A fitted model's guesses for real and hypothetical materials (not first-principles results):

Calculations on Rb₃KTe₄ (rubidium potassium telluride) (Pbam, no. 55) with ML-r2SCAN+rVV10 yield a B_0 of 17.2 GPa. With ML-r2SCAN, we obtain for Ba₃Re₂Bi₆B₁₅N₃O₃₇ (P1̄, no. 2) a B_0 of 54 GPa.